# ML estimates for known or invented materials

According to ML-DFT-r2SCAN, a LaH2/InP(001) Schottky junction has an areal energy density of the interface of -1.0 J/m^2.
At the ML-DFT-r2SCAN level, MgCd2Te3 in Cmc21 shows a bulk modulus of 39 GPa.
At the ML-r2SCAN+rVV10 level, Sr3Te7Pd5 in P-6m2, #187 shows a bulk modulus of 57 GPa.
According to ML-HSE06+SOC, the In0.3125Al0.25Ga0.4375P/Al0.25Ga0.75As0.375P0.625 heterojunction, coherently strained to (001)-oriented GaAs0.0625P0.9375 (remark: this method failed a lab check) has a barrier height for holes going from In0.3125Al0.25Ga0.4375P to Al0.25Ga0.75As0.375P0.625 of -0.2 eV.
At the ML model of a dielectric-dependent hybrid+SOC level, the PbSn0.5Ti0.5O3/SrHfO3 heterojunction, coherently strained to (001)-oriented NdScO3 (remark: this method failed a lab check) shows a barrier height for holes going from PbSn0.5Ti0.5O3 to SrHfO3 of 1.2 eV.
According to ML-r2SCAN with HSE06 band edges, substitutional As on the In site (As_In) in ordered In0.5Ga0.5P in R3m, #160 (remark: further charges may be stable) has a (0/1−) acceptor level above the valence band of 1.7 eV.
According to ML-DFT-r2SCAN, a (0001)-oriented surface of Y10RhGa3 intermetallic in P63/mmc, #194 has a work function φ of 2.9 eV.
At the ML-DFT-r2SCAN level, a (001)-oriented surface of yttrium hafnium sulfide (Y2HfS5) in Pnma, #62 shows an E_vac − E_VBM of 6.6 eV.
At the ML-DFT-r2SCAN level, FrCs2RbTi2O6 in Pmc21, #26 shows an estimated E_gap of 4.2 eV.
At the ML-r2SCAN+rVV10 with HSE06 band edges level, cubic YPt3(111) on a tetragonal Cu2ZnSnSe4(001) substrate (remark: this method failed a lab check) shows an electron injection barrier of 0.1 eV.
At the ML-r2SCAN+rVV10 level, C11H10Cl2N4OCo in Fdd2 shows an electron effective mass of 12 m_e.
At the ML-DFT-r2SCAN level, Sc4Nb8Ge3P3C6 in Pmn21, #31 shows an estimated E_gap of 0.0 eV.
At the ML-DFT-r2SCAN level, NaAl3P2Se2 in P-4m2, #115 (T = 300 K) shows a kL (no isotope scattering) of 9 W/(m K).
At the ML-r2SCAN+rVV10 level, a Co(0001)/Ta-terminated Ta2N(10−11) (ε-Fe2N structure) stack (remark: this method failed a lab check) shows a work of interfacial separation per unit area of 4.7 J/m^2.
According to ML-DFT-r2SCAN, amorphous Sn74W15In11 oxide (remark: a learned potential made the glass) has a static relative permittivity εr of 15.
According to ML-r2SCAN+rVV10, amorphous Si0.4B0.31Y0.29O1.7 (remark: a learned potential made the glass) has an E of 73 GPa.
According to ML-r2SCAN+rVV10 with HSE06 band edges, Fm-3m Co2MnSi(211) on P21/m HfSe3(001) (remark: this method failed a lab check) has an electron injection barrier of 0.1 eV.
At the ML-DFT-r2SCAN level, a (10-11)-oriented surface of strontium gallium oxide (Sr3Ga4O9) in R32, #155 shows an E_surf of 1.1 J/m^2.
At the ML-r2SCAN+U level, silver cobalt oxide (Ag2CoO2) in R-3m, #166 (remark: without LO-TO splitting) shows an ω_max(Γ) of 484 cm-1.
According to ML-DD-RSH-CAM, substitutional N on the Te site (N_Te) in Cu2CdSiTe4 in I-42m, #121 (remark: further charges may be stable) has a (0/1−) acceptor level above the valence band of 0.0 eV.
At the ML-DFT-r2SCAN level, OsSrSn3 intermetallic in Cmcm, #63 shows an E_form of -0.2 eV atom⁻¹.
According to an ML model of a dielectric-dependent hybrid+SOC, β-Al0.75Ga1.25O3/β-Al1.5Ga0.5O3 on β-Ga2O3(010) (remark: this method failed a lab check) has a barrier height for holes going from β-Al0.75Ga1.25O3 to β-Al1.5Ga0.5O3 of 0.2 eV.
At the ML-DFT-HSE06 level, substitutional F on the S site (F_S) in Ge2SiS6 in C2/c, #15 (remark: further charges may be stable) shows a (0/1−) acceptor level above the valence band of 1.8 eV.
According to ML-DFT-r2SCAN, a (001)-oriented surface of AcPd2Sn5 intermetallic in Immm, #71 has a work function φ of 3.8 eV.